Machine-learning estimates, not calculations

## α-quartz SiO$_2$ [P3$_2$21], (N$_{\mathrm{O}}$–Cu$_{\mathrm{i}}$) defect complex
surrogate hybrid DFT (HSE06) results
pairing energy (N$_{\mathrm{O}}$ (q = -1) + Cu$_{\mathrm{i}}$ (q = -1) ⇌ (N$_{\mathrm{O}}$–Cu$_{\mathrm{i}}$) (q = -2), > 0 is attractive): -0.25 eV

## rhombohedral LaAlO3 [R-3c], interstitial Cl next to interstitial Cl
ML-estimated hybrid DFT (HSE06) results
remark: shallow levels aren't counted
charge-state transition level (+2/+1) referenced to the VBM: 2.02 eV

## cubic BAs [F-43m], Ca on B's site next to Cl on As's site
surrogate hybrid DFT (HSE06) results
remark: shallow levels aren't counted
charge-state transition level (+1/0) referenced to the VBM: 1.21 eV

## monoclinic HfO$_2$ [P2$_1$/c], (Ti$_{\mathrm{Hf}}$–W$_{\mathrm{Hf}}$) defect complex
ML-hybrid DFT (HSE06) results
remark: shallow levels aren't counted
charge-state transition level (0/-1) referenced to the VBM: 3.81 eV

## zinc-blende GaP, (Li$_{\mathrm{Ga}}$–H$_{\mathrm{i}}$) defect complex
estimated hybrid DFT (HSE06) results
pairing energy (neutral defects, > 0 is attractive): 2.84 eV

## wurtzite GaN [P63mc], Hf on Ga's site next to interstitial Mn
ML-hybrid DFT (HSE06) results
remark: shallow levels aren't counted
charge-state transition level (+4/+3) referenced to the VBM: 0.07 eV

## diamond-cubic Ge [Fd$\bar{3}$m], Re–vacancy pair moving on the Ge sublattice, 1- charge state
surrogate hybrid DFT (HSE06) results
migration barrier: 1.78 eV

## 2H-MoS2 [P63/mmc], N on S's site next to a vacancy of Mo
ML-estimated hybrid DFT (HSE06) results
pairing energy (n-type limit, E$_F$ = E$_c$, > 0 is attractive): -0.61 eV

## HfZrO$_4$ [Pc], (Na$_{\mathrm{Zr}}$–W$_{\mathrm{Hf}}$) defect complex, ordered alloy structure
estimated hybrid DFT (HSE06) results
remark: shallow levels aren't counted
charge-state transition level (-2/-3) referenced to the VBM: 4.07 eV

## theta-Al$_2$O$_3$ [C2/m], (Si$_{\mathrm{O}}$–Ta$_{\mathrm{Al}}$) defect complex
ML-predicted hybrid DFT (HSE06) results
pairing energy (Si$_{\mathrm{O}}$ (q = 0) + Ta$_{\mathrm{Al}}$ (q = +1) ⇌ (Si$_{\mathrm{O}}$–Ta$_{\mathrm{Al}}$) (q = +1), > 0 is attractive): 2.23 eV

## 4H-SiC [P6$_3$mc], (Li$_{\mathrm{Si}}$–N$_{\mathrm{Si}}$) defect complex
ML-hybrid DFT (HSE06) results
pairing energy (p-type limit, E$_F$ = E$_v$, > 0 is attractive): 1.03 eV

## zinc-blende SiGe, (Ga$_{\mathrm{Ge}}$–Ni$_{\mathrm{i}}$) defect complex, ordered alloy structure
surrogate hybrid DFT (HSE06) results
remark: shallow levels aren't counted
charge-state transition level (+1/0) referenced to the VBM: 0.1 eV

## garnet Y$_3$Al$_5$O$_{12}$ [Ia$\bar{3}$d], migration of the S interstitial, neutral charge state
ML-estimated DFT (r2SCAN) results
migration barrier: 0.85 eV

## BeO [P63mc], As migration by the interstitial mechanism, wurtzite, charge +1
surrogate hybrid DFT (HSE06) results
migration barrier: 1.31 eV

## tetragonal SrTiO$_3$ [I4/mcm], (In$_{\mathrm{Ti}}$–Mg$_{\mathrm{Ti}}$) defect complex
estimated hybrid DFT (HSE06) results
remark: shallow levels aren't counted
charge-state transition level (0/-1) referenced to the VBM: 0.47 eV

## ceria (CeO2) [Fm-3m], K on Ce's site next to a vacancy of Ce
surrogate hybrid DFT (HSE06) results
pairing energy (neutral defects, > 0 is attractive): 0.76 eV

## ordered crystalline InGaZnO$_4$ [P2/m], migration of the Te interstitial, neutral charge state
estimated DFT (r2SCAN) results
migration barrier: 0.62 eV

## C [Fd$\bar{3}$m], (Lu$_{\mathrm{C}}$–C$_{\mathrm{i}}$) defect complex
estimated hybrid DFT (HSE06) results
pairing energy (neutral defects, > 0 is attractive): 3.99 eV

## hexagonal La2O3 [P-3m1], Y on La's site next to interstitial Li
ML-predicted hybrid DFT (HSE06) results
pairing energy (Y$_{\mathrm{La}}$ (q = 0) + Li$_{\mathrm{i}}$ (q = 0) ⇌ (Y$_{\mathrm{La}}$–Li$_{\mathrm{i}}$) (q = 0), > 0 is attractive): 0.21 eV

## rock-salt TiN [Fm$\bar{3}$m], Lu–vacancy pair moving on the N sublattice
ML-predicted DFT (r2SCAN) results
migration barrier: 3.76 eV

## alpha-CaF$_2$, (Hf$_{\mathrm{Ca}}$–N$_{\mathrm{F}}$) defect complex
ML-estimated hybrid DFT (HSE06) results
remark: shallow levels aren't counted
charge-state transition level (+4/+3) under the CBM: 7.91 eV

## wurtzite ZnO [P6$_3$mc], (Ta$_{\mathrm{Zn}}$–V$_{\mathrm{O}}$) defect complex
surrogate hybrid DFT (HSE06) results
remark: shallow levels aren't counted
charge-state transition level (+5/+3) under the CBM: 2.07 eV

## zinc-blende GaAs [F$\bar{4}$3m], (Ba$_{\mathrm{Ga}}$–Zr$_{\mathrm{Ga}}$) defect complex
estimated hybrid DFT (HSE06) results
remark: shallow levels aren't counted
charge-state transition level (+2/+1) referenced to the VBM: 0.01 eV

## CuAu-I ordered InGaAs2 [P-4m2], Sn on Ga's site next to W on In's site, an ordered alloy
surrogate hybrid DFT (HSE06) results
pairing energy (Sn$_{\mathrm{Ga}}$ (q = +1) + W$_{\mathrm{In}}$ (q = +1) ⇌ (Sn$_{\mathrm{Ga}}$–W$_{\mathrm{In}}$) (q = +2), > 0 is attractive): -0.17 eV

## hexagonal BN, (Nb$_{\mathrm{B}}$–Si$_{\mathrm{B}}$) defect complex
ML-hybrid DFT (HSE06) results
pairing energy (neutral defects, > 0 is attractive): 1 eV

## rutile SnO$_2$, (Mg$_{\mathrm{Sn}}$–Nb$_{\mathrm{Sn}}$) defect complex
ML-estimated hybrid DFT (HSE06) results
pairing energy (neutral defects, > 0 is attractive): 2.91 eV

## bixbyite In$_2$O$_3$ [Ia$\bar{3}$], (As$_{\mathrm{O}}$–Hf$_{\mathrm{In}}$) defect complex
ML-predicted hybrid DFT (HSE06) results
pairing energy (As$_{\mathrm{O}}$ (q = +1) + Hf$_{\mathrm{In}}$ (q = +1) ⇌ (As$_{\mathrm{O}}$–Hf$_{\mathrm{In}}$) (q = +2), > 0 is attractive): -0.22 eV

## Cu2O [Pn-3m], N on O's site next to S on O's site
ML-hybrid DFT (HSE06) results
pairing energy (N$_{\mathrm{O}}$ (q = +1) + S$_{\mathrm{O}}$ (q = 0) ⇌ (N$_{\mathrm{O}}$–S$_{\mathrm{O}}$) (q = +1), > 0 is attractive): 0.56 eV

## beta-Ga$_2$O$_3$ [C2/m], (C$_{\mathrm{O}}$–Mo$_{\mathrm{Ga}}$) defect complex
ML-estimated hybrid DFT (HSE06) results
remark: shallow levels aren't counted
charge-state transition level (+4/+3) referenced to the VBM: 1.63 eV

## anatase TiO$_2$ [I4$_1$/amd], P–vacancy pair moving on the O sublattice, 1- charge state
surrogate DFT (r2SCAN) results
migration barrier: 2.8 eV

## monoclinic ZrO$_2$ [P2$_1$/c], (La$_{\mathrm{Zr}}$–W$_{\mathrm{Zr}}$) defect complex
ML-predicted hybrid DFT (HSE06) results
pairing energy (La$_{\mathrm{Zr}}$ (q = -1) + W$_{\mathrm{Zr}}$ (q = +2) ⇌ (La$_{\mathrm{Zr}}$–W$_{\mathrm{Zr}}$) (q = +1), > 0 is attractive): 0.67 eV

## β-Si$_3$N$_4$, Hf-on-Si substitution complexed with a vanadium interstitial
estimated hybrid DFT (HSE06) results
remark: shallow levels aren't counted
charge-state transition level (+1/0) referenced to the VBM: 3.3 eV